Surrogate-model predictions

aluminum nitride (AlN), Mn(i) diffusion, q=+3 by surrogate HSE06 → migration barrier 2.04 eV
WS2 (P63/mmc), P migration by the interstitial mechanism, bulk 2H, charge -1 by ML-estimated r²SCAN → migration barrier 1 eV
gallium(III) arsenide (GaAs), Cr(i) diffusion, q=0 by ML-estimated r²SCAN → migration barrier 0.57 eV
rutile germanium oxide, Nb(i) diffusion, q=+3 by estimated HSE06 → migration barrier 1.65 eV
magnesia (MgO), Sn(i) diffusion, q=0 by surrogate r²SCAN → migration barrier 0.65 eV
ordered zinc-blende SiGe, Ta(i) diffusion, q=-1 by surrogate HSE06 → migration barrier 2.06 eV
zinc-blende ZnS, Ni(i) diffusion, q=+2 by ML-estimated r²SCAN → migration barrier 0.75 eV
corundum aluminium oxide, S(i) diffusion, q=0 by ML-estimated r²SCAN → migration barrier 1.5 eV